Zn₅Mg₃GeTe₅Se₄ in P1̄ by ML-r2SCAN+rVV10 shifted to the HSE06 gap → refractive index in the long-wavelength limit 2.66